Estimates, from a fitted model

ML-estimated band gap E_g [electron volts]
Rb₂TeS₃: 2.26
cubic Y₀.₄₄In₁.₅₆O₃ (space group #206): 3.34
orthorhombic HgSm₂Se₄ (space group #62): 1.46
Hf₀.₃Ge₀.₇Te₂: 0.42
hexagonal LaBe₂.₂₅Zn₀.₇₅P₃ (space group #194): 0.52
BaCa4Rh2O8: 1.87
Sr₂ZnSe₃: 2.80
Bi4Cl2O5 (space group P21/c): 2.80